# Estimates from a network trained on simulations for possibly hypothetical materials (not calculations)

We ran ML-r²SCAN on cubic Bi4 Ge3 O12 [I-43d, #220] and found that its isotropic average of the lattice thermal conductivity tensor at room temperature without isotopic disorder (phonon Boltzmann equation, r2SCAN meta-GGA) is 2.2 W/(m·K). We ran ML-r²SCAN on monoclinic F6 In1 Rh1 [C2/m, #12] and found that its isotropic average of the lattice thermal conductivity tensor at room temperature without isotopic disorder (phonon Boltzmann equation, r2SCAN meta-GGA) is 5 W/(m·K). When monoclinic K2 S6 Sb2 Ti1 [C2/m, #12] (temp. 300 K) is calculated with ML-r2SCAN+rVV10, the κL (isotopically pure) is 1.2 W/(m·K). When tetragonal Cd1 O9 Rb3 Sc3 Zn2 [I-4m2, #119] is calculated with ML-r2SCAN+rVV10, the isotropic average of the lattice thermal conductivity tensor at room temperature without isotopic disorder (phonon Boltzmann equation, r2SCAN meta-GGA) is 4 W/(m·K). When trigonal Cu1 Ge1 K1 S7 Th1 [P3, #143] (temp. 300 K) is calculated with ML-r2SCAN+rVV10, the κL (isotopically pure) is 1.2 W/(m·K). When triclinic In2 S1 Se3 Zn1 [P-1, #2] (temp. 300 K) is calculated with ML-r²SCAN, the κL (isotopically pure) is 4 W/(m·K). When monoclinic Ba2 O6 Sb1 Y1 [P2_1/c, #14] (temp. 300 K) is calculated with ML-r²SCAN, the κL (isotopically pure) is 2.3 W/(m·K). We ran ML-r2SCAN+rVV10 on orthorhombic Bi2 Cl7 Fr1 [Cmmm, #65] (temp. 300 K) and found that its κL (isotopically pure) is 0.6 W/(m·K). When Al2SiSe [I-42d] is calculated with ML-r²SCAN, the isotropic average of the lattice thermal conductivity tensor at room temperature without isotopic disorder (phonon Boltzmann equation, r2SCAN meta-GGA) is 20 W/(m·K). When Fe2ZnAs2 [Cmc21] is calculated with ML-r²SCAN, the isotropic average of the lattice thermal conductivity tensor at room temperature without isotopic disorder (phonon Boltzmann equation, r2SCAN meta-GGA) is 2.1 W/(m·K). When rhombohedral Er3 F1 O4 [R-3m, #166] (temperature: 300) is calculated with ML-r²SCAN, the isotropic average of the lattice thermal conductivity tensor at room temperature without isotopic disorder (phonon Boltzmann equation, r2SCAN meta-GGA) is 3.1 W/(m·K). We ran ML-r²SCAN on triclinic Ca1 Cs1 O10 Si4 Tl1 [P1, #1] (temp. 300 K) and found that its κL (isotopically pure) is 1.1 W/(m·K). We ran ML-r2SCAN+U on rhombohedral Au1 La2 Li1 O6 [R-3, #148] (temp. 300 K) and found that its κL (isotopically pure) is 1.9 W/(m·K). We ran ML-r2SCAN+U on BaMn4O8 [P-31c] (at 300 K) and found that its κL (isotopically pure) is 7 W/(m·K). We ran ML-r2SCAN+U on monoclinic Li1 Ni1 O4 V1 [Cm, #8] (temp. 300 K) and found that its κL (isotopically pure) is 7 W/(m·K). When cubic Ca1 Mg1 O6 Sr1 Te1 [F-43m, #216] (temp. 300 K) is calculated with ML-r²SCAN, the κL (isotopically pure) is 2.3 W/(m·K). We ran ML-r2SCAN+rVV10 on hexagonal Ag1 Se7 Sn1 Y3 [P6_3, #173] (temp. 300 K) and found that its κL (isotopically pure) is 0.7 W/(m·K). We ran ML-r²SCAN on monoclinic Cs3 Se6 Sr2 U1 [C2/m, #12] (temp. 300 K) and found that its κL (isotopically pure) is 1.4 W/(m·K). When cubic Ho1 Os1 Si1 Ta1 [F-43m, #216] (temperature: 300) is calculated with ML-r²SCAN, the isotropic average of the lattice thermal conductivity tensor at room temperature without isotopic disorder (phonon Boltzmann equation, r2SCAN meta-GGA) is 6 W/(m·K). When monoclinic Bi1 Ga1 O3 [P2_1/c, #14] (temp. 300 K) is calculated with ML-r²SCAN, the κL (isotopically pure) is 2.4 W/(m·K). When tetragonal As2 Ca2 O1 Sr2 [I4/mmm, #139] (temp. 300 K) is calculated with ML-r2SCAN+rVV10, the κL (isotopically pure) is 4 W/(m·K). When Mg3CaO4 [Cmmm] (at 300 K) is calculated with ML-r2SCAN+U, the κL (isotopically pure) is 14 W/(m·K). We ran ML-r²SCAN on tetragonal B1 Cs2 Ga1 Se4 [I-4, #82] and found that its isotropic average of the lattice thermal conductivity tensor at room temperature without isotopic disorder (phonon Boltzmann equation, r2SCAN meta-GGA) is 0.6 W/(m·K). When monoclinic O1 Se2 Zn3 [C2, #5] is calculated with ML-r2SCAN+rVV10, the isotropic average of the lattice thermal conductivity tensor at room temperature without isotopic disorder (phonon Boltzmann equation, r2SCAN meta-GGA) is 7 W/(m·K). We ran ML-r²SCAN on monoclinic At1 Mg1 O4 [P2_1/c, #14] (temp. 300 K) and found that its κL (isotopically pure) is 5 W/(m·K). We ran ML-r2SCAN+U on monoclinic Ni1 O6 Pr2 Rh1 [P2_1/c, #14] (temp. 300 K) and found that its κL (isotopically pure) is 5 W/(m·K). When orthorhombic Gd2 O4 Ra1 [Pnma, #62] (temp. 300 K) is calculated with ML-r²SCAN, the κL (isotopically pure) is 4 W/(m·K). When cubic Co5 In1 S8 [F-43m, #216] (temp. 300 K) is calculated with ML-r²SCAN, the κL (isotopically pure) is 12 W/(m·K). We ran ML-r2SCAN+U on monoclinic Bi2 Ni1 O6 Sn1 [P2_1/c, #14] (temp. 300 K) and found that its κL (isotopically pure) is 2.4 W/(m·K). We ran ML-r2SCAN+U on tetragonal Ca1 Mn1 O6 Ti2 [P4_2mc, #105] (temp. 300 K) and found that its κL (isotopically pure) is 4 W/(m·K). We ran ML-r²SCAN on ZrAlCr2O6 [R3] (at 300 K) and found that its κL (isotopically pure) is 12 W/(m·K). When MnSc2HfS6 [R3] (at 300 K) is calculated with ML-r²SCAN, the κL (isotopically pure) is 2.9 W/(m·K).